Rough figures, taken from calculations and perturbed at random

| Compound | Symmetry | Case | Method | Remark | Transition level above valence band (+4/+3) [eV] |
|---|---|---|---|---|---|
| monoclinic HfO2 | P21/c | calcium replacing a hafnium atom paired with nitrogen at an oxygen site | approximate HSE06 | the host may rearrange around Ca_Hf–N_O(+4); Ca_Hf–N_O(+4) may not be converged | 0.44 |